Learned estimates of DFT results for known or invented materials

Calculations on MgNiIn11 (C2/m) with ML-r2SCAN yield an electronic density of states at the Fermi level N(EF) of 0.411 per eV per atom. With ML-r2SCAN, we obtain for CdFe2Te4 (P-421m) a magnon bandwidth W of 223 meV. Calculations on orthorhombic Ti₄AlZn₂Ge₅ (Amm2) with ML-r2SCAN yield an imaginary dielectric function ε2 (interband only) at 2 eV of 21.3. Calculations on triclinic C₁₀H₁₄I₂MnN₂O₂ (P1̄) with ML-r2SCAN+rVV10 yield an energy offset ΔE to the next same-spin valence band of 0.111 eV.